Output of a DFT surrogate for real and hypothetical materials (not simulated directly):

compound; space group; system; method; remark; result
orthorhombic Al₂SiO₅; Pnma, No. 62; magnesium dopant on an aluminum site, under the most favorable growth conditions for the defect; ML-r²SCAN with HSE06 band edges; further charges may be stable; midgap formation energy 0.08 eV
triclinic MnC₂₀N₂F₂₈; P-1, No. 2; magnesium dopant on a manganese site; an ML model of the study of a defect (r²SCAN+rVV10, against HSE06's band edges); further charges may be stable; defect formation energy at mid-gap under the most favorable growth conditions 0.30 eV
tetragonal NaLi₃SiO₄; I4₁/a, No. 88; thulium dopant on a sodium site, under the most favorable growth conditions for the defect; ML-r²SCAN with HSE06 band edges; further charges may be stable; midgap formation energy -0.07 eV
orthorhombic Mg₃HgS₄; Pmn2₁, No. 31; silver dopant on a magnesium site, under the most favorable growth conditions for the defect; ML-r²SCAN+rVV10 with HSE06 band edges; further charges may be stable; midgap formation energy 0.66 eV
tetragonal SiGePb₂O₆; P4mm, No. 99; lead self-interstitial, under the most favorable growth conditions for the defect; ML-r²SCAN with HSE06 band edges; further charges may be stable; midgap formation energy 5.67 eV
cubic zinc oxide; Fm-3m, No. 225; gold dopant on an oxygen site; an ML model of the study of a defect (r²SCAN, against HSE06's band edges); further charges may be stable; defect formation energy at mid-gap under the most favorable growth conditions 3.96 eV
cubic strontium sulfide; Fm-3m, No. 225; fluorine dopant on a sulfur site, under the most favorable growth conditions for the defect; ML-r²SCAN+rVV10 with HSE06 band edges; further charges may be stable; midgap formation energy -0.56 eV
cubic strontium zirconate; Im-3m, No. 229; antisite strontium on the zirconium sublattice, under the most favorable growth conditions for the defect; ML-r²SCAN with HSE06 band edges; further charges may be stable; midgap formation energy 1.52 eV
cubic CaZn₃Se₄; P-43m, No. 215; interstitial hydrogen atom; an ML model of the study of a defect (r²SCAN, against HSE06's band edges); further charges may be stable; defect formation energy at mid-gap under the most favorable growth conditions 1.49 eV
monoclinic Ag₂CdSiSe₂S₂; C2, No. 5; europium dopant on a cadmium site, under the most favorable growth conditions for the defect; ML-r²SCAN with HSE06 band edges; further charges may be stable; midgap formation energy 0.73 eV
tetragonal MgAl₂SiN₄; I-42m, No. 121; manganese dopant on a magnesium site, under the most favorable growth conditions for the defect; ML-r²SCAN with HSE06 band edges; further charges may be stable; midgap formation energy -0.05 eV
tetragonal Mg₂Cd₃Se₅; I-4m2, No. 119; samarium dopant on a magnesium site; an ML model of the study of a defect (r²SCAN+rVV10, against HSE06's band edges, with one trapped carrier's self-interaction removed); further charges may be stable; defect formation energy at mid-gap under the most favorable growth conditions 0.59 eV
Dy3In4Au3Se6S6; Pnnm; Cu on Dy's site; an ML model of the study of a defect (r²SCAN, against HSE06's band edges); further charges may be stable; defect formation energy at mid-gap under the most favorable growth conditions 1.08 eV
hexagonal gallium selenide; P6₃mc, No. 186; interstitial hydrogen atom; an ML model of the study of a defect (r²SCAN, against HSE06's band edges); further charges may be stable; defect formation energy at mid-gap under the most favorable growth conditions 1.79 eV
rhombohedral La₂BeGeO₆; R-3, No. 148; antisite beryllium on the lanthanum sublattice, under the most favorable growth conditions for the defect; ML-r²SCAN with HSE06 band edges; further charges may be stable; midgap formation energy 2.31 eV
BaLa2O4; Fd-3m; Sc on La's site, in the growth that favours it most; ML-r²SCAN with HSE06 band edges; further charges may be stable; midgap formation energy 1.12 eV
monoclinic Sc₂Te₂O₅(TeO₃)₂; P2₁/c, No. 14; iron dopant on a tellurium site, under the most favorable growth conditions for the defect; ML-r²SCAN with HSE06 band edges; further charges may be stable; midgap formation energy 1.68 eV
rhombohedral GaAlO₃; R32, No. 155; fluorine dopant on an oxygen site, under the most favorable growth conditions for the defect; ML-r²SCAN with HSE06 band edges; further charges may be stable; midgap formation energy 0.03 eV
orthorhombic ZnScCrS₄; Imma, No. 74; sulfur monovacancy, under the most favorable growth conditions for the defect; ML-r²SCAN with HSE06 band edges; further charges may be stable; midgap formation energy 1.43 eV
tetragonal Ba₃SiS₅; I4/mcm, No. 140; barium self-interstitial, under the most favorable growth conditions for the defect; ML-r²SCAN with HSE06 band edges; further charges may be stable; midgap formation energy 4.49 eV
monoclinic arsenic trisulfide; P2₁/c, No. 14; carbon dopant on a sulfur site, under the most favorable growth conditions for the defect; ML-r²SCAN+rVV10 with HSE06 band edges; further charges may be stable; midgap formation energy 3.23 eV
Na3Cl5F18; I4/mcm; O on F's site; an ML model of the study of a defect (r²SCAN, against HSE06's band edges); further charges may be stable; defect formation energy at mid-gap under the most favorable growth conditions 1.65 eV
MgSO4; Cmcm; Ag on O's site, in the growth that favours it most; ML-r²SCAN with HSE06 band edges; further charges may be stable; midgap formation energy 3.59 eV
trigonal silica; P3₂21, No. 154; interstitial lithium atom; an ML model of the study of a defect (r²SCAN, against HSE06's band edges); further charges may be stable; defect formation energy at mid-gap under the most favorable growth conditions -0.40 eV